Surrogate-model predictions for real and hypothetical materials.

compound; space group; system; method; remark; result
AlCa4NO8 (001); P2_1/c; from the bulk band edges; ML-HSE; -; valence band maximum below the vacuum level 5.9 eV
junction between In0.5625Al0.4375As0.375P0.625 and GaAs1−xSbx (x = 0.3125), (001) orientation, at the in-plane lattice constant of InP; -; -; ML-HSE06 + spin-orbit coupling; this method failed a lab check; conduction band lineup (second layer measured from the first layer) -0.4 eV
TmMg(110)/boron arsenide (100); -; -; ML-r2SCAN+rVV10 with HSE06 band edges; "this method failed a lab check; 4f levels left out"; n-type barrier height 1.2 eV
Ce3Nb4InF24; P-31m; -; ML-r2SCAN+U+rVV10; -; electron band mass 35 m0